Rough figures, taken from calculations and perturbed at random.

The predicted upper bound to the energy barrier for migration in three dimensions for Ge diffusing interstitially in wurtzite beryllium monoxide (q=0), using approximate r²SCAN, is about 1.08 eV.
Applied to S diffusing interstitially in β-gallium sesquioxide (q=+2), approximate r²SCAN gives the upper bound to the energy barrier for migration in three dimensions as 2.09 eV.
For the upper bound to the energy barrier for migration in three dimensions for Fe diffusing interstitially in ordered zinc-blende In$_{0.5}$Ga$_{0.5}$As (q=+2, unpaired electrons: 4) (remark: The search reached its limit of time before it had tried every likely hop, so a lower path is likelier than usual), the approximate r²SCAN value is about 0.5 eV.
Checked the approximate r²SCAN upper bound to the energy barrier for migration in three dimensions for K diffusing interstitially in corundum aluminum(III) oxide (q=+1) and got 2.75 eV.
The table lists the approximate r²SCAN upper bound to the energy barrier for migration in three dimensions for Zn diffusing interstitially in orthorhombic yttrium(III) fluoride (q=+2) as 1.8 eV.
For Ca diffusing interstitially in θ-aluminum(III) oxide (q=+2), the upper-bound estimate of the (0 0 1) in-plane migration energy barrier at the approximate r²SCAN level of theory is 3.0 eV.
Here the upper-bound estimate of the (2 0 $\bar{1}$) in-plane migration energy barrier for N diffusing interstitially in β-gallium sesquioxide (q=+3) is given by approximate r²SCAN as 1.52 eV.
Note on B diffusing interstitially in polar orthorhombic hafnium(IV) oxide (q=+3): upper bound to the energy barrier for migration in three dimensions with approximate r²SCAN is about 2.62 eV.
Checked the approximate r²SCAN upper bound to the energy barrier for migration in three dimensions for Au diffusing interstitially in zircon-type hafnium(IV) silicate (q=-1) and got 0.97 eV.
With the approximate r²SCAN functional, the upper bound to the energy barrier for migration in three dimensions for P diffusing interstitially in ordered ferroelectric Hf$_{0.5}$Zr$_{0.5}$O$_{2}$ (q=-1) works out to 2.1 eV.
Property: upper bound to the energy barrier for migration in three dimensions; system: P diffusing interstitially in hexagonal lanthanum sesquioxide (q=-1); approximate r²SCAN value: about 2.1 eV.
The upper bound to the energy barrier for migration in three dimensions that approximate r²SCAN assigns to H diffusing interstitially in zircon-type ZrSiO$_{4}$ (q=+1) is 0.64 eV.
Approximate r²SCAN upper bound to the energy barrier for migration in three dimensions for Au diffusing interstitially in 4H-carborundum (q=-1): 2.5 eV.
In the approximate r²SCAN description of H diffusing interstitially in C54 titanium disilicide, the upper bound to the energy barrier for migration in three dimensions is about 0.0 eV.
With the approximate r²SCAN functional, the upper bound to the energy barrier for migration in three dimensions for Pd diffusing interstitially in ordered zinc-blende In$_{0.5}$Ga$_{0.5}$As (q=0) works out to 0.22 eV.
